These calculated values have been blurred a little, so none is exact

compound  case  theory  transition level above valence band (+2/+1) [eV]
monoclinic HfO2  Zr on the Hf site next to an O monovacancy  approximate HSE06  3.77